Within ML-r²SCAN, pyrochlore neodymium tin oxide is found to have an IR intensity summed over all modes of 8762 km/mol.